Provenance: each value below was estimated by a machine-learned model emulating the named method, and none was calculated or measured. Some random noise has been added.

The ML-predicted HSE06 result for the binding energy (neutral pair relative to its separate neutral parts, positive if bound) of a complex of the As-on-F substitution and Cd on the Ca sublattice at nearest-neighbour separation in fluorite CaF2 is 1.22 eV.
As for the Ti_Ga substitutional defect in the first coordination shell of S substituting for O in crystalline InGaZnO4, with Ga and Zn ordered in rows (remark: all defects neutral), the defect-pair binding energy with ML-predicted HSE06 comes out at about -0.48 eV.
Density functional theory with ML-predicted HSE06 puts the neutral-pair binding energy (positive when the pair is more stable than its separate neutral parts) for the Mn adatom and the Pt-on-Te substitution on neighbouring sites in monolayer MoTe2 at about 1.7 eV.
The ML-predicted HSE06 value of the defect-pair binding energy (all species neutral, positive for attraction) for H at a site normally held by O immediately neighbouring a single Ba atom replacing Ce in CeO2 is about 0.8 eV.
We report the ML-predicted HSE06 association energy (energy released on pairing, with all species neutral) for Cu at a site normally held by W next to Ag on the W sublattice in bulk 2H-WSe2 as 0.9 eV.
In the case of an interstitial W atom and one F atom in place of a host O atom on neighbouring sites in rutile TiO2, the defect-pair binding energy (all species neutral, positive for attraction) from ML-predicted HSE06 is -1.0 eV.
This section concerns the nearest-neighbour configuration of one Sb atom in place of a host Sc atom and C at a site normally held by O in bixbyite Sc2O3, whose neutral complex binding energy in ML-predicted HSE06 is 5.2 eV.
